Predictions of a model fitted to DFT for real and hypothetical materials:

ML-r2SCAN+rVV10 run on amorphous Ge20As26Te54 (remark: a learned potential made the glass) finished: density = 5.28 g/cm³